Estimates, from a fitted model

# ML-estimated refractive index; ML-estimated shear modulus G [gigapascals]
K₄Se₄Zr: 1.95 7.1
Cl₆CuHgRb₂: 1.84 9.0
Bi2Sc4O9: 2.20 61
LuSeBr: 2.27 16.6
Mg₀.₀₂₆₇Ca₀.₀₀₂₃Hf₀.₀₂₉Al₀.₉₄₂N: 2.15 115
Ga₃InO₁₁Sb₂: 1.97 89
CsGdH₂O₉S₂: 1.58 17.9
O₂₁P₇Rb₃Sr₂: 1.53 21.9
Ba3Ti1.7Mn0.3O7: 2.03 42.9
KRbPtCl6: 1.78 7.3
P31m Cs₃P₅S₉: 2.11 6.4
Cs₂F₄Ni: 1.49 16.7
Pbcm BrCa₂O₄P: 1.70 35.2
H₁₂LiNa₃O₁₄W₂: 1.59 14.5
Cu₂MoNbO₁₂Y₃: 2.16 57
As₂CaGe: 3.51 19.8
Pnma Sn₀.₈₅Pb₀.₁₅SO₄: 1.80 15.6
Cl₄HNP₂: 1.75 4.23
CuIO₆TbTe₂: 2.14 24.9
NH₄Hg₀.₈Cd₀.₂Cl₃: 1.74 6.9
CaGd₂O₆Sr₂: 1.94 59
In5Te5Se3: 2.91 12.2
GaIn₇O₁₂: 2.04 67
Be₂F₈Na₂Sr: 1.36 23.8
Ba₂CF₂O₃: 1.64 25.9
BaCaO₆Si₂: 1.69 45.6
P₂H₁₈RuC₆F₄: 1.59 5.3
Cs₂Mg₂O₁₂S₃: 1.55 23.6